These calculated values have been blurred a little, so none is exact

[approximate hybrid DFT (HSE06)] 4H-silicon carbide, B(Si)–P(C) complex (remark: B_Si–P_C(+1) can rearrange into a lower defect; B_Si–P_C(0) can rearrange into a lower defect; at or just beyond a band edge in HSE06): transition level above valence band (+1/0) = 0.19 eV
[approximate hybrid DFT (HSE06)] monoclinic ZrO2 (P21/c), N on O's site next to N on O's site: transition level above valence band (+4/+3) = 1.49 eV
[approximate hybrid DFT (HSE06)] monoclinic hafnium oxide, Al(Hf)–Sr(Hf) complex: binding energy (positive if they attract) (Al_Hf(-1) + Sr_Hf(-2) → Al_Hf–Sr_Hf(-3)) = 0.04 eV
[approximate hybrid DFT (HSE06)] hexagonal gallium nitride, Ca(Ga)–F(N) complex: transition level above valence band (+1/-1) = 2.94 eV
[approximate hybrid DFT (HSE06)] low quartz (silica), F(O)–S(O) complex: binding energy (positive if they attract) (F_O(-1) + S_O(0) → F_O–S_O(-1)) = 0.48 eV
[approximate hybrid DFT (HSE06)] α-alumina, F(O)–Hf(Al) complex (remark: some electrons of F_O–Hf_Al(-3) may be the host's own): transition level above valence band (-2/-3) = 7.16 eV
[approximate hybrid DFT (HSE06)] monoclinic HZO (Pc, no. 7), C(O)–Y(Zr) complex, an ordered alloy (remark: the host may rearrange around C_O–Y_Zr(+3)): transition level above valence band (+3/+2) = 3.03 eV